Values estimated by a neural network for known or invented materials

ML-HSE gives orthorhombic PrScPbS4 (Pnma) an optical dielectric constant of 7.64. ML-r²SCAN predicts that orthorhombic PtAu2MoO6 (Pbca) has a r2SCAN high-frequency relative permittivity of 8.1. ML-r²SCAN and r²SCAN+rVV10 predicts that tetragonal Ba2SnS2Se2 (I4cm) has an optical dielectric constant of 5.39. ML-r²SCAN+U and PBEsol+U predicts that Ba2SrCo2O6 (Pnma) has an optical dielectric constant of 5.46. ML-PBEsol+U predicts that monoclinic KNaMo2O4 (C2/m) has an optical dielectric constant of 4.69. ML-r²SCAN gives triclinic LaMgMnInTe5 (P1) an optical dielectric constant of 8.7. ML-r²SCAN and HSE06 gives hexagonal Gd3CdGaS7 (P63) an optical dielectric constant of 6.42. ML-r²SCAN+U and HSE06 gives trigonal LaNiVO6 (P312) an optical dielectric constant of 6.18.